Estimates, from a fitted model

The ML-estimated Young modulus exhibited by Zr0.7Ta0.3C0.94 is 370 GPa.

The ML-estimated forbidden gap exhibited by Na2Cd0.7Zn0.3SnS4 is 2.63 electronvolts.

The ML-estimated total thermal conductivity exhibited by ReMgO3 is 5.6 W m⁻¹ K⁻¹.

The ML-estimated direct band gap exhibited by HfLi2O3 is 5.6 eV.

The ML-estimated melting temperature T_m exhibited by La3Au22 (space group I41/amd) is 1498 kelvin.

The ML-estimated formation enthalpy exhibited by NbH5 is 0.06 eV/atom.

The ML-estimated formation enthalpy exhibited by Zn13Er is -0.19 eV/atom.

The ML-estimated Young modulus exhibited by Mn2Pr4Si5 is 120 GPa.